Formula	Space group	Method	Rigidity modulus [GPa]
Au2 Ge1 Mo1 O6	C2	ML-DFT (r2SCAN)	33.3
Ni7Ge	Fmm2	ML-DFT (r2SCAN)	82
Si5 Ti8 Zr3	P42/n	ML-DFT (PBEsol)	74
CsBa2Nb3O10	P4/mmm	ML-DFT (r2SCAN)	46.4
Nb8 Rh1	R-3	ML-DFT (r2SCAN)	56
B1 Ca1 Ir5 Ru1 Sn1	Imm2	ML-DFT (r2SCAN)	101
Fe3 Mn2 Pd3	R3m	ML-DFT (r2SCAN)	52
SrNiIrO6	P312	ML-r2SCAN+U	46.5
Gd1 In5 Rh6	Cmmm	ML-DFT (r2SCAN)	62
GeBi2Te5	C2/m	ML-r2SCAN+rVV10	11.1
As4 Hf1 Sc1 Zr2	P2/m	ML-DFT (r2SCAN)	69
B4 C16 N16 O1 Si1	C2/m	ML-r2SCAN+rVV10	5.7
Ga2NO	R-3m	ML-DFT (r2SCAN)	83
Th3Ta3Ni3N8	P63mc	ML-DFT (r2SCAN)	121
Sr3Ge5	P-62m	ML-DFT (r2SCAN)	30.5
Cu3 Sb4 Tb3	I-43d	ML-DFT (r2SCAN)	56
RaSc2S4	Pnma	ML-DFT (r2SCAN)	38.8
Pd1 Si2 Ti3	Cmmm	ML-DFT (r2SCAN)	67
Y4NiSn8	Pmm2	ML-DFT (r2SCAN)	39.8
Zn8In3Ga2Cu12Ir10	C2/m	ML-DFT (r2SCAN)	63
Ge2 In7 Zn4	R-3m	ML-DFT (r2SCAN)	13.9
Nb8 Pt1 Rh25 Sb2 Sr1	P31m	ML-DFT (r2SCAN)	93
Ba2CaB18	P4/mmm	ML-DFT (r2SCAN)	125
Al1 B6 C6 Li1 Na2	P312	ML-DFT (PBEsol)	94